{"formula": "NaZnSb", "sg": "P4/nmm, No. 129", "xc": "ML-r²SCAN shifted to the HSE06 gap", "refractive index perpendicular to the c axis at 589 nm": 4.11}
{"formula": "CaBiTi(AsO4)3", "sg": "R3c, No. 161", "xc": "ML-r²SCAN shifted to the HSE06 gap", "refractive index perpendicular to the c axis at 589 nm": 1.99}
{"formula": "CaCo(SeO4)2", "sg": "R-3", "xc": "ML-r²SCAN+U shifted to the HSE06 gap", "refractive index perpendicular to the c axis at 589 nm": 1.89}
{"formula": "MgPdO3", "sg": "P63mc, No. 186", "xc": "ML-r²SCAN shifted to the HSE06 gap", "refractive index perpendicular to the c axis at 589 nm": 2.71}